Estimated by a model fitted to DFT

We ran ML-r2SCAN+rVV10 on I4/mmm ZrAl3(001) on F-43m GaP(110) (remark: this method failed a lab check: work of separation) and found that its work of separation is 1.55 J/m².

We ran ML-r2SCAN+rVV10 on TlInSe2(100) covered by α-W(110) (remark: this method failed a lab check: work of separation) and found that its work of separation is 1.85 J/m².

When Ca(001) in contact with ZrSi(111) (FeB structure) is calculated with ML-r2SCAN+rVV10 (remark: this method has passed no lab check, and failed one on pairs that react), the work of separation is 1.78 J/m².

When AgCu2PS4(010) covered by Cu3AsS4(010) is calculated with ML-r2SCAN+rVV10, the work of separation is 0.7 J/m².

We ran ML-r2SCAN+rVV10 on hexagonal La(0001) covered by FeAl6(001) and found that its work of separation is 2.58 J/m².

When Cmcm CrB(010) on Pbcn AlTaO4(010) is calculated with ML-r2SCAN+rVV10 (remark: this method failed a lab check: work of separation), the work of separation is 1.98 J/m².

We ran ML-r2SCAN+rVV10 on Pm-3m SrTl(100) on Fm-3m SrS(100) (remark: this method failed a lab check: work of separation) and found that its work of separation is 0.56 J/m².

We ran ML-r2SCAN+rVV10 on La(111) in contact with ZrO2(110) (polar orthorhombic hafnia structure) (remark: this method failed a lab check: a work of adhesion's change between two substrates) and found that its work of separation is 1.78 J/m².